Machine-learning estimates, not calculations

crystal, space group, system, theory, remark, result
4H-SiC, -, 1NN complex of the Cl-on-C substitution with a single Ag atom replacing Si, ML-predicted HSE06, shallow levels aren't counted, +1/0 level below the conduction band minimum 1.45 eV
zinc-blende GaAs, F-43m, In on Ga's site next to Mn on Ga's site, ML-predicted HSE06, shallow levels aren't counted, transition level below conduction band (+1/0) 1.25 eV
wurtzite ZnO, -, complex of iodine substituting for oxygen and selenium in place of one oxygen atom, ML-estimated HSE06, shallow levels aren't counted, ε(+3/+2) measured down from the conduction band edge 2.52 eV